Rough figures, taken from calculations and perturbed at random

crystal	system	method	complex binding energy (positive = bound) for Ge_Al⁻¹ + S_N⁰ -> (Ge_Al-S_N)⁻¹ [eV]
AlN	(S_N–Ge_Al) defect complex	approximate HSE06 hybrid DFT	1.42